Learned estimates of DFT results for real and hypothetical materials (not calculations)

Crystal & Functional & Interface energy per unit area [J/m^2] \\
\hline
LaZn$_4$/4H-SiC (0001) interface & ML-DFT-r2SCAN & 1.73 \\